Predictions of a model fitted to DFT for known or invented materials (not calculations)

intermetallic CaNiPd₂ (space group Cmcm)
functional: ML-r2SCAN
ε_2^inter(3 eV): 10.2

In₇P₂Rh₂Th₂Y₃ (space group P6̄m2)
functional: ML-r2SCAN
ε_2^inter(3 eV): 15.4

CaAgAuGe₂ (calcium silver gold germanide) (space group I4̄m2)
functional: ML-r2SCAN
ε_2^inter(3 eV): 13.8

intermetallic LaSc₂Au₄V (space group R3̄m)
functional: ML-r2SCAN
ε_2^inter(3 eV): 9.7

CaCu₅P₂ (calcium copper phosphide) (space group Immm)
functional: ML-r2SCAN
ε_2^inter(3 eV): 11.5

intermetallic Ho₅IrAu₂ (space group Pbam)
functional: ML-r2SCAN
ε_2^inter(3 eV): 9.2

BaGeMnSi₂ (space group P4/mmm)
functional: ML-r2SCAN
ε_2^inter(3 eV): 14.8

LaPSi (space group Pnma)
functional: ML-r2SCAN
ε_2^inter(3 eV): 12.2